HfTe₂/monolayer WSSe (Se side down) contact
functional: ML-r²SCAN+rVV10
work per unit area to rigidly separate the interface: 0.27 J/m²

Rh (111)/monolayer phosphorene contact
functional: ML-r²SCAN+rVV10
work per unit area to rigidly separate the interface: 3.84 J/m²

PdBi₂/monolayer WSSe (S side down) contact
functional: ML-r²SCAN+rVV10
work per unit area to rigidly separate the interface: 0.35 J/m²

Ta (110)/monolayer GaTe contact
functional: ML-r²SCAN+rVV10
work per unit area to rigidly separate the interface: 1.58 J/m²

monolayer α-In2Se3 (octahedral In down) on TiTe2
functional: ML-r²SCAN+rVV10
work per unit area to rigidly separate the interface: 0.26 J/m²

CoSi₂ (110)/monolayer MoTe₂ contact
functional: ML-r²SCAN+rVV10
work per unit area to rigidly separate the interface: 0.82 J/m²

ZrSiTe/monolayer GaS contact
functional: ML-r²SCAN+rVV10
work per unit area to rigidly separate the interface: 0.24 J/m²

HfSiS/monolayer arsenene contact
functional: ML-r²SCAN+rVV10
work per unit area to rigidly separate the interface: 0.27 J/m²